Neural-network predictions for real and hypothetical materials (not simulated directly)

According to ML-r²SCAN with HSE06 band edges, the silicon(100)–RuZn₃ interface, with Hf segregated at the interface (remark: this method failed a lab check) has a barrier height Φ_Bn of 0.38 eV.

According to ML-RPBE, a (211)-oriented surface of MgAg₂In in Fm3̄m has a RPBE adsorption energy of O of 0.14 eV.